Estimates for ideal, clean interfaces

cubic Ni3Ge (111)/tetragonal In (101) interface / ML-estimated r2SCAN+rVV10 / work of interfacial separation: 2.23 J/m²
cubic ThGe (100)/tetragonal GeO2 (100) interface / ML-estimated r2SCAN+rVV10 (remark: this method failed a lab check: work of separation) / work of interfacial separation: 1.97 J/m²